# Machine-learning estimates for real and hypothetical materials

| formula | symmetry | theory | predicted electronic band gap [eV] |
|---|---|---|---|
| K2ZrSi2O7 | Imma | ML-HSE06 | 6.2 |